Estimates, from a fitted model

Each compound, then its ML-estimated volume per atom [Å³]
Cu0.19Ag0.81I is 32.9
SrNd is 43.7
Ca3Al2H6SeO8F8 is 10.42
Ta2Ti2Si2N (I4/mmm) is 13.79
Zn2CI2N2 is 24.4
K2ReI5N is 35.8
C2S3Hf is 20.4
Co3TeO7 is 10.35
K2Zn3P4O12F4 is 13.86
Ag2ZnLuF7 is 13.83
Ce2PtIn6Al2 is 23.4
Ba3Ge2Co4 is 24.6
GdC4BrO10 is 15.22
Cd6Se3SO9F12 is 14.53
Sm2Te3MoO12 is 14.43
B7H2Se6 (#2) is 17.59